At the ML-r2SCAN+rVV10 level, Ca12Tl10As6Pt3 in R-3m, rhombohedral shows a plasma energy of 2.2 eV.
According to ML-DFT (r2SCAN), GaSiGe2W2 in P4/nmm, tetragonal has a plasma energy of 3.5 eV.
According to ML-DFT (r2SCAN), Sr2Mn5P3N2 in I4/mmm has a plasma energy of 1.6 eV.
According to ML-DFT (r2SCAN), La5Ga4 in I4/mmm, tetragonal has a plasma energy of 2.2 eV.
According to ML-r2SCAN, from the Fermi surface, Ru2Ti3 in P-3m1, trigonal has an average plasma frequency of 3.9 eV.
At the ML-r2SCAN+rVV10 level, Rb5TiAuO2 in P4/mmm shows a plasma energy of 1.5 eV.
According to ML-r2SCAN, from the Fermi surface, Cd2Rh in Pnma has an average plasma frequency of 4.4 eV.
According to ML-r2SCAN+U, MgPtCrO6 in C2/c, monoclinic has a plasma energy of 1.1 eV.
According to ML-DFT (r2SCAN), HfTa3Mn8 in P3m1, trigonal has a plasma energy of 1.5 eV.
According to ML-DFT (r2SCAN), Ca6Y6Mg4Be14Pd27 in C2/m, monoclinic has a plasma energy of 3.5 eV.
According to ML-r2SCAN+rVV10, Sr8Be5As2P6 in P-62m, hexagonal has a plasma energy of 1.4 eV.
According to ML-DFT (r2SCAN), Sr2SiSb4 in I-42d has a plasma energy of 2.1 eV.
At the ML-DFT (r2SCAN) level, As2TiB6 in P6/mmm shows a plasma energy of 5.5 eV.
According to ML-DFT (r2SCAN), CaLaNi2 in P-62m has a plasma energy of 2.8 eV.
At the ML-DFT (r2SCAN) level, Ca13Ir2 in Cmc21, orthorhombic shows a plasma energy of 2.2 eV.
According to ML-DFT (r2SCAN), Ta3VNi8Ga4 in Pm-3m has a plasma energy of 3.2 eV.
At the ML-DFT (r2SCAN) level, CaSn6 in Cmcm, orthorhombic shows a plasma energy of 5.2 eV.
At the ML-DFT (r2SCAN) level, SrFe2C3 in Cmcm, orthorhombic shows a plasma energy of 1.1 eV.
At the ML-DFT (r2SCAN) level, BaCe3Al6ZnGe7 in Ima2, orthorhombic shows a plasma energy of 2.3 eV.
According to ML-DFT (r2SCAN), Sn5Sb2 in R-3m, rhombohedral has a plasma energy of 7.7 eV.
At the ML-DFT (r2SCAN) level, V12Ir3Pd21Pt8 in Ibam, orthorhombic shows a plasma energy of 2.3 eV.
At the ML-DFT (r2SCAN) level, V4MnFe3 in Im-3m, cubic shows a plasma energy of 4.6 eV.
At the ML-DFT (r2SCAN) level, ScHf4C3N2 in R-3m, rhombohedral shows a plasma energy of 4.6 eV.
According to ML-DFT (r2SCAN), NiCo in Pm-3m, cubic has a plasma energy of 7.9 eV.